ML estimates for real and hypothetical materials (not simulated directly):

Crystal; Space group; Method; Bulk resistivity at room temperature [μΩ cm]
NdCoGe₂; Cmcm, #63; ML-r2SCAN; 31.0
Ti₃FeB₅; R32, #155; ML-PBEsol; 23.4
YRh₂; P6/mmm, #191; ML-r2SCAN; 25.2
Cd4In2Pd5C4; Amm2; ML-r2SCAN; 19.5
AuSiO; P4/nmm, #129; ML-PBEsol + spin-orbit coupling; 21.5
NiSbSe; Pbcn; ML-PBEsol; 33.3
Mg2AuGa2; C2/m; ML-r2SCAN; 14.9
Zr₂NbC₃; P-3m1, #164; ML-r2SCAN; 28.6
Fe₃Al₂; Fdd2, #43; ML-r2SCAN; 31.0
RbPtIn₃; Cmcm, #63; ML-r2SCAN; 28.1
Yb₃Mo₂Ge₂; Immm, #71; ML-r2SCAN; 65
Er4Ni3Ir; Pmm2; ML-r2SCAN; 29.6
Sn₆Te₅Se; C2/m, #12; ML-r2SCAN; 67
Cu₃Te₄; P-4b2, #117; ML-PBEsol + spin-orbit coupling; 55
Ca3Pt2Ag; P4/mmm; ML-r2SCAN; 8.6
HoMgAl; P-62m, #189; ML-r2SCAN; 37.5
Ba₄Sc₃PRh; P4bm, #100; ML-r2SCAN; 101
La₃ZrZn₁₀Au₁₁; P2₁/m, #11; ML-r2SCAN; 59
LaIn5; P6/mmm; ML-r2SCAN; 38.9
TiPd₄Pt; C2/m, #12; ML-r2SCAN; 16.7
Si2Se3; P-3m1; ML-PBEsol; 44.6
FeNi₅As; P4/mmm, #123; ML-r2SCAN; 23.8
HoMn₄As₂; P4₂/mnm, #136; ML-r2SCAN; 104
Sc₈Mn₆Ga₃Co₃; I4/mmm, #139; ML-r2SCAN; 111
Ba₆Sr₄In₂Si₁₅Ge₃; Fmmm, #69; ML-PBEsol; 107
ThRuSi₃; I4mm, #107; ML-r2SCAN; 27.2
Fe₈Ni₁₂Al₃B₆; Fm-3m, #225; ML-r2SCAN; 53
CePdSi; P213; ML-r2SCAN; 130
Pd₅AuSi; P4/mmm, #123; ML-PBEsol + spin-orbit coupling; 7.8
TiCo₈; I4/mmm, #139; ML-r2SCAN; 14.3
Mg₅Al₅Sn; P-6m2, #187; ML-r2SCAN; 17.5
ScNi₂Zn; Fm-3m, #225; ML-r2SCAN; 12.4